These calculated values have been blurred a little, so none is exact

Formula, Symmetry, Case, Theory, Remark, Result
zinc-blende GaP, -, "interstitial As atom, q = +1", approximate r2SCAN, -, migration barrier (in all three dimensions) 0.6 eV
HfZrO4, Pc, "Ta migration by the interstitial mechanism, ordered ferroelectric, charge +2, unpaired electrons: 1", approximate HSE06, -, long-range migration barrier (along [0 0 1]) 2.57 eV
fcc Ag, -, Cu substituting Ag and migrating via a Ag vacancy, approximate r2SCAN, -, migration barrier (in all three dimensions) 0.47 eV
AlAs, F-43m, "P(i)^-1, zinc-blende", approximate r2SCAN, -, hopping barrier for long-range diffusion (in all three dimensions) 0.67 eV
bixbyite Y2O3, -, mobile interstitial Zn carrying total charge +2, approximate HSE06, -, migration enthalpy (in all three dimensions) 0.41 eV
anatase TiO2, -, "Fe atom at an interstitial site carrying total charge +3, unpaired electrons: 5", approximate r2SCAN, -, energy barrier for diffusion (excluding formation) (in all three dimensions) 0.64 eV
Cu2O, Pn-3m, "mobile interstitial Mo with charge +2, cuprite", approximate HSE06, "The search reached its limit of time before it had tried every likely hop, so a lower path is likelier than usual", migration barrier (in all three dimensions) 0.97 eV
AlN, P63mc, "La migration by the interstitial mechanism, wurtzite, charge +3", approximate r2SCAN, "In r2SCAN a form with the displaced host atom further from the guest, or the host further rearranged, lies up to 1.0 eV below the lowest compact form", migration barrier (within the (0 0 1) plane) 1.18 eV
garnet Y3Al5O12, -, Mg interstitial carrying total charge +2, approximate r2SCAN, -, long-range migration barrier (in all three dimensions) 0.85 eV
Si3N4, P63/m, "vacancy-mediated S_N (V_N partner) in charge state +2, β-phase", approximate HSE06, -, migration energy (in all three dimensions) 5.14 eV
Ge, Fd-3m, "-2 state of P_Ge + V_Ge complex, diamond-cubic, unpaired electrons: 1", approximate HSE06, "At the lowest form or the saddle a carrier is only weakly bound, and spreads over much of the supercell", migration energy (in all three dimensions) 0.89 eV
ZnSe, -, "diffusing Hf interstitials [+4], zinc-blende", approximate HSE06, "In r2SCAN a form with the displaced host atom further from the guest, or the host further rearranged, lies up to 0.1 eV below the lowest compact form", activation energy for migration (in all three dimensions) 0.64 eV
Si, Fd-3m, "Au atom at an interstitial site in charge state +1, diamond-cubic", approximate r2SCAN, -, migration energy (in all three dimensions) 0.24 eV
GaN, -, "Cu in interstitial configuration, q = +1, wurtzite", approximate HSE06, -, hopping barrier for long-range diffusion (within the (0 0 1) plane) 0.53 eV
ZnS, F-43m, "Cu_i [+1], zinc-blende", approximate r2SCAN, -, migration barrier (in all three dimensions) 0.77 eV
rhombohedral YOF, -, Pd interstitial with charge +2, approximate HSE06, "In r2SCAN the search met a form with two or more host atoms on other elements' sites, 2.6 eV under the path's top; The r2SCAN search in 96 sites also met a path whose top is at only about 2.2 eV", diffusion barrier (within the (0 0 1) plane) 3.11 eV
zinc-blende CdTe, -, "N_int in the +1 charge state, unpaired electrons: 2", approximate r2SCAN, -, kinetic barrier to long-range diffusion (in all three dimensions) 0.81 eV
SnO2, P42/mnm, "diffusing Zn interstitials, q = +2, rutile", approximate HSE06, "The lowest form's or the saddle's largest moves, in the smaller cell and then in HSE06, add up to over 0.8 Å, so HSE06's value is less sure", migration barrier (along [0 0 1]) 0.41 eV
diamond, -, mobile interstitial Li in the +1 charge state, approximate r2SCAN, -, migration energy (in all three dimensions) 2.14 eV